# A fitted model's guesses for real and hypothetical materials

crystal  symmetry  case  functional  remark  result
CaSnO3/LaGa0.75Sc0.25O3 on BiGa0.75In0.25O3(001)  -  -  an ML model of a dielectric-dependent hybrid with spin–orbit coupling  this method failed a lab check  band offset VBM(CaSnO3) − VBM(LaGa0.75Sc0.25O3) -0.72 eV
ordered Ni3Ga0.5Al0.5  Cmmm, no. 65  -  ML-r2SCAN meta-GGA  -  ΔE_f -0.33 eV per atom
Cd2Sn3O8  C2/m, no. 12  -  ML-r2SCAN, quasi-harmonic to first order  -  direction-averaged linear expansion coefficient α_L(300 K) computed with the r2SCAN functional 5.6 10⁻⁶/K
Hf2CN  R-3m, no. 166  neutral vacancy on the nitrogen sublattice (V_N), nitrogen-rich environment  ML-r2SCAN meta-GGA  -  ΔE_f 3.76 eV
SrPtZnSn2  P4/nmm  Pt and Zn on each other's sites, charge: 0  ML-r2SCAN meta-GGA  -  formation energy of a close antisite pair 0.60 eV
Al0.625In0.375As/In0.875Al0.125As0.8125P0.1875 heterojunction on a (001) GaSb substrate  -  -  ML-HSE06 with spin–orbit coupling  this method failed a lab check  band offset VBM(In0.375Al0.625As) − VBM(In0.875Al0.125As0.8125P0.1875) -0.03 eV
K2(SH)Cl  P2_1/m, no. 11  -  ML-HSE06 hybrid DFT  -  predicted band gap 4.88 eV
LiCdGaF6  P-31c, no. 163  -  ML-HSE06 hybrid DFT  -  predicted band gap 6.85 eV
ordered Zn1.875Cd0.125CuPO4  P1, no. 1  -  ML-r2SCAN meta-GGA  -  ΔE_f -1.63 eV per atom
Ca3HfP2Te2  R-3m, no. 166  (10-116) surface  ML-RPBE  -  DFT-RPBE COOH adsorption energy -0.46 eV
K3AlF6  I4/m, no. 87  fluorine-site arsenic (As_F)  an ML model of the study of a defect (r2SCAN, against HSE06's band edges)  further charges may be stable  E_form (mid-gap Fermi level, growth conditions favoring the defect) 3.24 eV
Lu2Rh3Zn8Mg6  R-3m, no. 166  -  ML-r2SCAN meta-GGA  -  room-temperature resistivity 25.5 μΩ-cm